Machine-learning estimates, not calculations

Within ML-r2SCAN+rVV10, cubic TiRu(100) grown on silica(100) (I4̄2d) (remark: this method failed a lab check: work of separation) is found to have a work of separation of 3.03 J/m².
Within ML-r2SCAN+rVV10, orthorhombic dicalcium silicide (001) grown on orthorhombic barium chloride (001) is found to have a work of separation of 0.99 J/m².
Within ML-r2SCAN+rVV10, orthorhombic V₂B₃(111) grown on hexagonal strontium(0001) is found to have a work of separation of 2.1 J/m².
Within ML-r2SCAN+rVV10, cubic LaPd₃(110) grown on cubic FeCo(110) is found to have a work of separation of 3.35 J/m².
Within ML-r2SCAN+rVV10, the tantalum(110)–lithium phosphate (110) (lithiophosphate structure) interface (remark: this method failed a lab check: a work of adhesion's change between two substrates) is found to have a work of separation of 0.84 J/m².
P-3m1 NiTe2(0001) on R-3m GeSb2Te4(0001) was studied in ML-r2SCAN+rVV10 (remark: this method failed a lab check: work of separation), where its work of separation equals 0.3 J/m².
Within ML-r2SCAN+rVV10, cubic praseodymium dihydride (111) grown on hexagonal hafnium(0001) is found to have a work of separation of 2.24 J/m².
Within ML-r2SCAN+rVV10, cubic tantalum(110) grown on orthorhombic Y₄C₅(100) is found to have a work of separation of 2.22 J/m².
orthorhombic SrCaGe(001) grown on trigonal SrMg₂N₂(0001) was studied in ML-r2SCAN+rVV10, where its work of separation equals 0.89 J/m².
Within ML-r2SCAN+rVV10, rhombohedral HgIn(011̄2) grown on monoclinic molybdenum dioxide (010) is found to have a work of separation of 0.89 J/m².
Within ML-r2SCAN+rVV10, tetragonal ditungsten boride (101) grown on monoclinic tantalum diantimonide (001) is found to have a work of separation of 4.11 J/m².
Within ML-r2SCAN+rVV10, cubic NdCd(111) grown on cubic YbIn(110) is found to have a work of separation of 1.82 J/m².
Within ML-r2SCAN+rVV10, hexagonal cobalt(0001) grown on orthorhombic silver thiophosphate (100) (remark: this method failed a lab check: work of separation) is found to have a work of separation of 1.9 J/m².
Within ML-r2SCAN+rVV10, tetragonal cadmium germanium arsenide (110) grown on trigonal calcium magnesium nitride (101̄1) is found to have a work of separation of 0.61 J/m².
Within ML-r2SCAN+rVV10, P-6m2 ZrTe(10-10) on Im-3m Nb(100) is found to have a work of separation of 1.86 J/m².
tetragonal molybdenum dioxide (100) grown on hexagonal tungsten disulfide (0001) was studied in ML-r2SCAN+rVV10 (remark: this method failed a lab check: work of separation), where its work of separation equals 0.24 J/m².